Machine-learning estimates, not calculations

crystal, method, work of separation [J/m^2]
tetragonal In(101)/cubic VH2(111), ML-r2SCAN+rVV10, 1.23
P6/mmm HfB2(10-11) on Pm-3m SrTl(100), ML-r2SCAN+rVV10, 1.92